Predictions of a model fitted to DFT for possibly hypothetical materials (not first-principles results):

ordered PtGa1.5Al0.5 (space group P-4m2, tetragonal) by ML-r2SCAN meta-GGA => reflectance trough wavelength 445 nm
Ag2GeTe3 (space group Cmc21) by ML-r²SCAN+rVV10 => total magnetic moment per atom 0.00 Bohr magnetons per atom
Ca2MgTeS6 (space group C2) by ML-r2SCAN meta-GGA => highest infrared-active longitudinal optical mode frequency 393 cm^-1
HfS3 (space group Cmcm), F on S's site, in the growth that favours it most by ML-r²SCAN+rVV10 with HSE06 band edges (remark: further charges may be stable) => energy of formation for net charge -1 with the electron chemical potential at the VBM 3.1 eV
KNa2S3Se3Y3 (space group P21, monoclinic) by ML-r2SCAN meta-GGA => phonon free energy Fph(200 K) 5 meV/atom
Ca3Y6Sb2P4Rh6 (space group I4mm) by ML-r2SCAN meta-GGA => E_coh 5.1 eV/atom
CaHf2Zn6 (space group P6/mmm) by ML-r2SCAN meta-GGA => absorptive part of the interband relative permittivity at 1.25 eV 25
As2Ni2Yb (space group P-3m1, trigonal) by ML-r2SCAN meta-GGA => ε1 at 633 nm -2
La3Al4 (space group Immm) by ML-r2SCAN meta-GGA => absorptive part of the interband relative permittivity at 1.25 eV 25
Mg9Mn2Nb6Ni4Rh12 (space group C2/m, monoclinic), neutral missing Nb atom, Nb-rich limit by ML-r2SCAN meta-GGA => formation energy before relaxation 3.1 eV
Cl11FePdTl2Y (space group P21, monoclinic) by ML-r²SCAN+rVV10 and PBEsol+U => strongest IR peak position 291 cm^-1
Ba3Cl4Ta (space group R-3m, rhombohedral) by ML-r2SCAN meta-GGA => absorptive part of the interband relative permittivity at 3 eV 2.6
Ba3Co2O7 (space group Cc, monoclinic) by ML-r²SCAN+U => A^U 0.28
La2Ni9Zr (space group R-3m, rhombohedral) by ML-r2SCAN meta-GGA => binding energy per atom relative to free atoms (SOC included) 4.7 eV/atom
Bi2P4O13 (space group C2/c), Cl on O's site, in the growth that favours it most by ML-r²SCAN with HSE06 band edges (remark: further charges may be stable) => energy of formation for net charge -1 with the electron chemical potential at the VBM 6.2 eV
PbV4Te8 (space group R3m) by ML-r2SCAN meta-GGA => reflectivity (550 nm) 38 %